Estimates, from a fitted model

For each compound: ML-estimated E_g [eV]; ML-estimated heat conductivity [W/(cm K)]
Rb2Sn0.95In0.1I5.9 | 1.26, 0.00403
CsSm9(Mg2Se9)2 | 2.04, 0.0125
CsSnI2Cl | 1.55, 0.00447
Ga2SnGeO6 | 3.38, 0.0326
NaInS1.6Se0.4 | 2.87, 0.0135
NaSiSbPbS5 | 2.10, 0.0067
ScN0.94O0.06 | 1.33, 0.186
Cs2PtCl5.82I0.18 | 2.14, 0.0062
Mn0.97Fe0.03I2O6 | 2.98, 0.0155
Ge0.99Si0.01 | 0.72, 0.189
Be0.12Hg0.88S | 1.27, 0.0068
Bi1.7Sb0.3Te3 | 0.16, 0.0119
Tl4Ge5S12 (P-1, No. 2) | 2.40, 0.0101
SbPS (P4/nmm, No. 129) | 1.48, 0.0288
YVS2O8 | 2.78, 0.0249
Zn5.54GaSn0.46O8 | 3.03, 0.086